# Surrogate-model predictions for real and hypothetical materials (not simulated directly)

We ran ML-r²SCAN with HSE06 band edges on Zr3Si2 on α-Ga2O3(0001) (remark: this method failed a lab check) and found that its Φ$_{Bn}$ is 0.06 eV. We ran ML-r²SCAN with HSE06 band edges on Nb$_3$Ga$_2$ on GaAs (110) (remark: this method failed a lab check) and found that its Φ$_{Bn}$ is 0.50 eV. When La$_2$Sn$_5$ on AlGaN$_2$ (000-1) is calculated with ML-r²SCAN with HSE06 band edges (remark: this method failed a lab check), the Φ$_{Bn}$ is 2.36 eV. We ran ML-r²SCAN with HSE06 band edges on Sc$_5$Sn$_3$ on InAlP$_2$ (001) (remark: this method failed a lab check) and found that its Φ$_{Bn}$ is 0.88 eV. When CuAl$_2$ on c-BN (110) is calculated with ML-r²SCAN with HSE06 band edges (remark: this method failed a lab check), the Φ$_{Bn}$ is 2.60 eV. We ran ML-r²SCAN with HSE06 band edges on CuAl$_2$ on O-terminated diamond (111) (remark: this method failed a lab check) and found that its Φ$_{Bn}$ is 3.14 eV. We ran ML-r²SCAN with HSE06 band edges on V2C on CdZnTe2(110) (remark: this method failed a lab check) and found that its Φ$_{Bn}$ is 0.35 eV. When Hf on Ge (111) is calculated with ML-r²SCAN with HSE06 band edges (remark: this method failed a lab check), the Φ$_{Bn}$ is 0.49 eV. When Fe3Pt on O-terminated diamond(110) is calculated with ML-r²SCAN with HSE06 band edges (remark: this method failed a lab check), the Φ$_{Bn}$ is 3.54 eV. We ran ML-r²SCAN with HSE06 band edges on IrO$_2$ on AlN (000-1) (remark: this method failed a lab check) and found that its Φ$_{Bn}$ is 4.12 eV. When Eu on GaN (10-10) is calculated with ML-r²SCAN with HSE06 band edges (remark: this method failed a lab check), the Φ$_{Bn}$ is 0.98 eV. When TiAl on Si(001), with segregated Pt is calculated with ML-r²SCAN with HSE06 band edges (remark: this method failed a lab check), the Φ$_{Bn}$ is 0.46 eV. We ran ML-r²SCAN with HSE06 band edges on LaPd$_5$ on Si (111), with segregated Ge (remark: this method failed a lab check) and found that its Φ$_{Bn}$ is 0.61 eV. When ErAu2 on GaN(10-10) is calculated with ML-r²SCAN with HSE06 band edges (remark: this method failed a lab check; 4f levels left out), the Φ$_{Bn}$ is 0.80 eV. We ran ML-r²SCAN with HSE06 band edges on Zr$_3$In on BeTe (110) (remark: this method failed a lab check) and found that its Φ$_{Bn}$ is 1.43 eV. We ran ML-r²SCAN with HSE06 band edges on Ti$_3$AlC$_2$ on 3C-SiC (110) (remark: this method failed a lab check) and found that its Φ$_{Bn}$ is 0.48 eV. When TiPt3 on GaAs(110) is calculated with ML-r²SCAN with HSE06 band edges (remark: this method failed a lab check), the Φ$_{Bn}$ is 0.59 eV. We ran ML-r²SCAN with HSE06 band edges on ScRh3 on c-BN(001) (remark: this method failed a lab check) and found that its Φ$_{Bn}$ is 3.47 eV. When Ru$_2$B$_3$ on ZnO (000-1) is calculated with ML-r²SCAN with HSE06 band edges (remark: this method failed a lab check), the Φ$_{Bn}$ is 0.04 eV. We ran ML-r²SCAN with HSE06 band edges on AuCu on Si (111) (remark: this method failed a lab check) and found that its Φ$_{Bn}$ is 0.70 eV. We ran ML-r²SCAN with HSE06 band edges on VSb$_2$ on AlN (0001) (remark: this method failed a lab check) and found that its Φ$_{Bn}$ is 1.89 eV. We ran ML-r²SCAN with HSE06 band edges on ZrRu on InAs (001) (remark: this method failed a lab check) and found that its Φ$_{Bn}$ is -0.48 eV. When LaSi on β-Ga$_2$O$_3$ (001) is calculated with ML-r²SCAN with HSE06 band edges (remark: this method failed a lab check), the Φ$_{Bn}$ is -0.15 eV. When WIr3 on β-Ga2O3(-201) is calculated with ML-r²SCAN with HSE06 band edges (remark: this method failed a lab check), the Φ$_{Bn}$ is 0.68 eV.